Predictions of a model fitted to DFT for known or invented materials (not calculations):

the interface between crystalline Hf3Ta and amorphous HfO2 was studied in ML-r2SCAN meta-GGA (remark: a learned potential made the glass), where its unrelaxed work of separation equals 4.0 J m-2.